Machine-learning estimates for real and hypothetical materials (not first-principles results):

Calculations on Zn-doped Co at 600 K with ML-r²SCAN yield a ΔG_seg (bulk → GB) of -0.15 eV. With ML-r2SCAN+rVV10, we obtain for the (010) face of dilithium oxide (Li₂O) (Fdd2, #43) an E_vac − E_VBM of 4.12 eV. With ML-r²SCAN, we obtain for Ca6Mg4Sc3Zn2Ag16 (C2/m) a free-carrier plasma frequency of 3.73 eV. Calculations on the Ti-Rh-Ir compound TiRh₃Ir₈ (P3̄m1, #164) with ML-r²SCAN yield a free-carrier plasma frequency of 6.64 eV. Calculations on CaNi₃C₄O₁₂ (R32, #155) with ML-r2SCAN+U yield a hole effective mass mh* of 3.9 m_0. With ML-r²SCAN, we obtain for the (210) surface of AlNiIrO6 (Pmma) a surface energy γ of 1.30 J m⁻². Calculations on zinc zirconium oxide (Zn₃Zr₂O₇) (Cmc2₁, #36) with ML-r²SCAN (remark: without LO-TO splitting) yield a maximum zone-center phonon frequency (no LO-TO splitting) of 732 1/cm. Calculations on FeZn₃MnTa₂Sb₂ (P2, #3) with ML-r2SCAN+rVV10 yield a heat of formation of -0.03 eV atom⁻¹. Calculations on the Rh(111)/C54-type TiSi₂(111) interface with ML-r2SCAN+rVV10 (remark: this method failed a lab check) yield a reversible work per unit area to separate the interface into two free surfaces of 4.63 J m⁻². Calculations on the (001) surface of VMnGe (Pnma) with ML-r²SCAN yield a surface energy γ of 1.87 J m⁻². With ML-r²SCAN, we obtain for mercury magnesium telluride (HgMg₄Te₅) (I4̄, #82) a static relative permittivity of 9.3. With ML-r²SCAN, we obtain for ScCoO3 (Pnma) a clamped-ion permittivity ε∞ computed with the r2SCAN functional of 7.77. With an ML model of a dielectric-dependent hybrid with spin–orbit coupling, we obtain for BaSnO3/Ba0.5Pb0.5HfO3 on Sr0.5Pb0.5Hf0.25Ti0.75O3(001) (remark: this method failed a lab check) a conduction band offset of Ba₀.₅Pb₀.₅HfO₃ with respect to BaSnO₃ of 1.69 eV. Calculations on a neutral Ti vacancy in Ti6Ni17Si7 (I4mm) (Ti-rich) with ML-r²SCAN yield a formation energy of 2.34 eV. Calculations on Sn₄Ba₃Ge₂F₁₈ (C2/m, #12) with ML-HSE06 yield a high-frequency dielectric constant ε∞ of 2.82. Calculations on rubidium platinum selenide (Rb₂PtSe₂) (Pbam, #55) with ML-r2SCAN+rVV10 yield a heat of formation of -1.04 eV atom⁻¹. Calculations on the As–Ga exchange defect in Ga₂SbAs₃ (Cmc2₁, #36) (charge: 0) with ML-r²SCAN yield a formation energy of a pair of neighbouring anti-site defects of 1.83 eV. With ML-r²SCAN, we obtain for Cu₅Zn₅Sb₃As₂ (P4/nmm, #129) (remark: without LO-TO splitting) a maximum zone-center phonon frequency (no LO-TO splitting) of 234 1/cm. With ML-r²SCAN, we obtain for amorphous Y₂O₃-Ta₂O₅-HfO₂ (33.3 mol% HfO₂ and 31.7 mol% Ta₂O₅, balance Y₂O₃) (remark: a learned potential made the glass) an ε(0) of 19.5. With ML-r²SCAN, we obtain for Bi in Ni at 750 K a ΔG_seg (bulk → GB) of -1.14 eV. With ML-HSE06, we obtain for indium vanadium selenide (In₂V₁₁Se₈) (P6̄m2, #187) a predicted band gap Eg of 0.00 eV. Calculations on Ni(111) on Ta2O5(110) (B-type pentoxide structure) with ML-r2SCAN+rVV10 with HSE06 band edges yield a Schottky barrier Φn of 1.87 eV. Calculations on a dilute Ge dopant in elemental bismuth (Bi) (R3̄m, #166) with ML-r2SCAN+rVV10 yield a solution energy referenced to the solute's elemental chemical potential of 0.67 eV. Calculations on Nb11WB12 (Pm) with ML-r²SCAN yield a free-carrier plasma frequency of 4.36 eV.